Surrogate-model predictions

CaF2 (Fm-3m), Si on Ca's site next to Zr on Ca's site by ML-HSE06 (remark: shallow levels aren't counted) => E(0/-1) − E_VBM 8.21 eV
monoclinic HfO2 (P21/c), B_Hf-F_i complex by ML-HSE06 => energy released by the reaction B_Hf(-2) + F_i(-1) → B_Hf–F_i(-3) 0.15 eV
rhombohedral LaAlO3, I in interstitial configuration in the +1 charge state by ML-r2SCAN => kinetic barrier to long-range diffusion 1.33 eV
TiO2 (P42/mnm), Fe(i)(+4), rutile by estimated r2SCAN => hopping barrier for long-range diffusion 1.41 eV
diamond cubic Si (Fd-3m), Cl atom at an interstitial site paired with an extra, interstitial K atom by surrogate HSE06 => reaction energy gain for Cl_i(0) + K_i(+1) → Cl_i–K_i(+1) 0.34 eV
zinc-blende ZnTe, interstitial Na beside a Mo atom occupying a Zn site by ML-estimated HSE06 => binding energy with the Fermi level at mid-gap 0.18 eV
zinc-blende GaAs, N_As-Ta_Ga complex by ML-predicted HSE06 => fixed-charge binding energy for N_As(0) + Ta_Ga(+1) → N_As–Ta_Ga(+1) 0.21 eV
4H-SiC (P63mc), Al on Si's site next to N on C's site by surrogate HSE06 => binding energy (positive if they attract) (Al_Si(-1) + N_C(+1) → Al_Si–N_C(0)) 0.96 eV
wurtzite AlN (P63mc), N interstitial paired with the Mg-on-Al substitution at nearest-neighbour distance by ML-estimated HSE06 => binding energy (positive if they attract) (Mg_Al(-1) + N_i(0) → Mg_Al–N_i(-1)) 0.39 eV
wurtzite BeO, nearest-neighbour pair of C on the Be sublattice and an interstitial Li atom by surrogate HSE06 => binding energy in the neutral charge state 3.03 eV
bulk 2H-WS2, 1NN complex of the Cu-on-W substitution with Be on the W sublattice by estimated HSE06 => binding energy of the complex formed via Be_W(-1) + Cu_W(0) → Be_W–Cu_W(-1) 0.94 eV
α-quartz SiO2, O on Si's site next to Zn on Si's site by estimated HSE06 => complex binding energy for total charge -1 2.24 eV
zinc-blende GaP, substitutional Ti on the Ga site directly beside S at a site normally held by P by ML-HSE06 (remark: shallow levels aren't counted) => thermodynamic charge transition level (+2/+1) from the valence band 0.32 eV
ZnO, interstitial Ru atom with charge +3, wurtzite by ML-predicted HSE06 => migration barrier 1.3 eV
hexagonal La2O3 (P-3m1), complex of substitutional Cu on the La sublattice and S in place of one O atom by ML-predicted HSE06 (remark: shallow levels aren't counted) => +2/0 ionization level above the VBM 2.19 eV
zinc-blende GaSb, -2 state of the Si_Ga-V_Ga pair by ML-estimated r2SCAN => migration barrier 1.86 eV
β-Ga2O3, nearest-neighbour configuration of Li substituting for Ga and Ni at an interstitial site by ML-predicted HSE06 => binding energy (positive if they attract) (Fermi level at the conduction band's bottom) 0.89 eV
Cu2O (Pn-3m), nearest-neighbor pair of a C_O substitution and C replacing an O atom by ML-estimated HSE06 (remark: shallow levels aren't counted) => energy of the -1/-2 transition above the valence band top 1.68 eV
zinc-blende ZnS, complex of Lu replacing a Zn atom and P on the S site by ML-predicted HSE06 => complex binding energy with E_F at the conduction band's bottom 0.48 eV
Si3N4 (P63/m), diffusing Ga interstitials in the +3 charge state, β-phase by estimated HSE06 => migration enthalpy 0.12 eV
HfZrO4 (Pc), nearest-neighbour configuration of La at a site normally held by Hf and Ge at a site normally held by Hf, an ordered alloy by estimated HSE06 (remark: shallow levels aren't counted) => transition level above valence band (0/-1) 1 eV
bulk hexagonal BN, B_N-Hf_B complex by ML-predicted HSE06 (remark: shallow levels aren't counted) => (+1/0) level measured from the valence band maximum 2.09 eV
TaN, Ba on the Ta site paired with a Ta vacancy, WC-type by ML-r2SCAN => rate-limiting migration barrier 4.17 eV
C (Fd-3m), copper migration by the vacancy mechanism, diamond-cubic, on C's site, paired with a vacancy of C, charge +1 by ML-predicted r2SCAN => kinetic barrier to long-range diffusion 7.01 eV